Calculated results with some random noise added

ZnS [No. 216], V_S-mediated Se_S diffusion, zinc-blende, 2+ charge state | approximate r2SCAN | migration barrier (in all three dimensions) 1.4 eV
SiC [F-43m], Se migration by the vacancy mechanism, 3C, on Si's site, paired with a vacancy of Si, charge +1, unpaired electrons: 1 | approximate HSE06 | migration barrier (in all three dimensions) 6.31 eV
GeO2 [No. 136], V_Ge-mediated Nb_Ge diffusion, rutile, 3- charge state | approximate r2SCAN | migration barrier (along [0 0 1]) 4.35 eV
ZnO [P63mc], Ni migration by the vacancy mechanism, wurtzite, on Zn's site, paired with a vacancy of Zn, charge -2, unpaired electrons: 2 | approximate HSE06 | migration barrier (within the (0 0 1) plane) 0.43 eV
BAs [No. 216], interstitial Zr diffusion, zinc-blende, neutral charge state | approximate r2SCAN | migration barrier (in all three dimensions) 2.86 eV